Rough figures, taken from calculations and perturbed at random

{"formula": "α-Al2O3", "case": "substitutional C on the O sublattice", "xc": "approximate HSE06", "position of the 0/-1 level above the VBM [eV]": 4.12}
{"formula": "rhombohedral perovskite LaAlO3", "case": "N on O's site next to a vacancy of Al", "xc": "approximate HSE06", "remark": "the host may rearrange around N_O–v_Al(+4)", "transition level above valence band (+4/+2) [eV]": 1.63}